Estimated by a model fitted to DFT

wurtzite ZnO, Ni<sub>i</sub> diffusion, q = 0
functional: surrogate HSE06
migration barrier: 0.77 eV

hexagonal La<sub>2</sub>O<sub>3</sub>, Bi<sub>i</sub> diffusion, q = +1
functional: ML-predicted r2SCAN
migration barrier: 0.84 eV

InGaZnO4 [P2/m], P migration by the interstitial mechanism, ordered crystalline, charge +3
functional: ML-estimated r2SCAN
migration barrier: 1.68 eV

HfZrO4 [Pc], Te migration by the interstitial mechanism, ordered ferroelectric, charge 0
functional: ML-HSE06
migration barrier: 1.04 eV